Within ML-r2SCAN, ZrO$_{2}$ with a crystalline YZrN$_{2}$ metal gate (remark: a learned potential made the glass) is found to have an unrelaxed work of separation of 2.6 J/m².

Within ML-r2SCAN+U, monoclinic Mn$_{7}$Cu$_{5}$O$_{16}$ (space group No. 12) is found to have an unscreened plasma frequency of 1.1 eV.

monoclinic SbPOS$_{2}$ (space group No. 4) was studied in ML-r2SCAN, where its electronic dielectric permittivity ε$_{el}$ (r2SCAN meta-GGA) equals 5.7.

Within ML-r2SCAN+D4, rhombohedral ReB$_{7}$TeS$_{8}$ (space group No. 148) is found to have an estimated energy band gap of 1.1 eV.

Within ML-r2SCAN with HSE06 band edges, Nb$_{3}$Ga/α-Ga$_{2}$O$_{3}$(0001) (remark: this method failed a lab check) is found to have an n-type Schottky barrier height of 0.6 eV.

Within ML-r2SCAN+rVV10, V$_\text{Se}$ (q = 0) in tetragonal InNiSe$_{2}$ (space group No. 122) (selenium chemical potential at its upper limit) is found to have an E$_{form}$ of 2.5 eV.

CuSbAsTe (space group R-3m) was studied in ML-r2SCAN+rVV10, where its ΔH$_{f}$ equals 0.0 eV atom⁻¹.

Within ML-r2SCAN+rVV10, trigonal CdZnK$_{12}$P$_{10}$ (space group No. 163) is found to have a bulk modulus B of 23 GPa.

Within ML-r2SCAN with HSE06's shift, amorphous Al$_{0.4}$Hf$_{0.39}$La$_{0.21}$O$_{x}$ (remark: a learned potential made the glass; this method failed a lab check) is found to have an estimated Tauc gap energy E$_{T}$ of 5.8 eV.

Within ML-r2SCAN, Zr3Sn on amorphous ZrO2 (remark: a learned potential made the glass; this method failed a lab check) is found to have a Φ$_{m}$,eff of 3.7 eV.

monoclinic Ga$_{2}$GeO$_{5}$ (space group No. 15) was studied in ML-r2SCAN, where its estimated energy band gap equals 3.3 eV.

Within ML-r2SCAN, tetragonal BiScH$_{6}$O$_{6}$ (space group No. 99) (remark: without LO-TO splitting) is found to have a top zone-centre optical mode of 3583 cm⁻¹.

Within ML-r2SCAN, S/Se site exchange in monoclinic Al$_{2}$Se$_{2}$S (space group No. 12) (charge: 0) is found to have a formation energy of a close antisite pair of -0.1 eV.

Within an ML model of a learned potential, amorphous Y65Ga28Ta7 oxide is found to have a mass density (ρ) of 5.2 g/cc.

Within ML-HSE06, Zn4In3GaAs4S4 (space group P1) is found to have an estimated energy band gap of 1.5 eV.

amorphous B35Si27P24Al14 oxide was studied in ML-r2SCAN+rVV10 (remark: a learned potential made the glass), where its E$_{form}$ equals -2.7 eV atom⁻¹.